- Sr6La4Co3CuO18 [C2/c, monoclinic]: ML-hybrid DFT (HSE06) high-frequency dielectric constant 5.00